Estimates, from a fitted model

Columns: ML-estimated elastic constant c12 [GPa]; ML-estimated melting temperature [kelvins]; ML-estimated bulk modulus B [GPa]
LiF0.75Br0.25 34 997 49.7
Ag0.94Au0.06 90 1179 108
Pr0.15Y0.85O0.7H1.6 50 1484 84
MoNbNi 170 1876 237
SrSb2Br8 10 552 16.0
MoRh3Au2 180 1572 227
ZnBr3 8 440 10.9
CeO6 22 675 27.3
B2Ca2Ni2O13Pr4 90 1896 136
ZrCr6P6 54 1723 147
LuNi2Ge2N 110 1441 151
NbSi [Pm-3m, #221] 90 2311 184
Li3CaNb6Ga7 62 1475 110
La0.01Tm0.99 32 1781 45.0
Co0.77Ni0.23 160 1683 188
Al0.736C0.064Co6.32W0.88 170 1533 214